1. PtSn₂/H-terminated diamond(110) interface: ML-DFT-r2SCAN specific interface energy γi -0.23 J m⁻²
2. AuPb2 on Ge(001): ML-DFT-r2SCAN specific interface energy γi 0.62 J m⁻²
3. Sc₃RuC₄/ZnS(001) interface: ML-DFT-r2SCAN specific interface energy γi -0.90 J m⁻²
4. Sc/AlSb(001) interface: ML-DFT-r2SCAN specific interface energy γi -1.22 J m⁻²